| crystal | space group | functional | εs |
|---|---|---|---|
| K2Be3Se4 | P2/c | ML-r2SCAN and r2SCAN+rVV10 | 8.2 |
| AlIn4Fe3Co4S16 | I-4 | ML-r2SCAN, with HSE06's ε∞ | 9.8 |
| Na2Sr2AcLaCr4O16 | I-4m2 | ML-r2SCAN+U, with HSE06's ε∞ | 14.2 |
| CdHgO2 | R-3m | ML-r2SCAN0 | 7.7 |
| LiBa4As3O12 | Im-3m | ML-r²SCAN | 27.7 |
| MgMoS4 | C2 | ML-r2SCANh | 8.8 |
| TiZn3Sb4O13 | Pmm2 | ML-r²SCAN | 22.2 |
| Sr3Hg3GeO6 | P21/m | ML-r²SCAN | 11.0 |
| Tl6SeS2 | Cmc21 | ML-r2SCAN+rVV10 | 31.8 |
| FeVO4 | P2/c | ML-r2SCAN+U and HSE06 | 36.9 |
| AlTa2O6 | Cmmm | ML-r²SCAN | 31.3 |
| Sr2CrNpO6 | C2/m | ML-r2SCANh | 17.8 |